formula  space group  theory  interband ε2 (5 eV)
tetragonal NiMg2Er2  I4/mmm  ML-r²SCAN  4.45
tetragonal Ag4Mg3La  P4/mmm  ML-r²SCAN  3.98
LaGa3CuPd2Rh  R-3m  ML-r²SCAN  7.22
tetragonal TaRhTiSb  I-4m2  ML-r²SCAN  11.9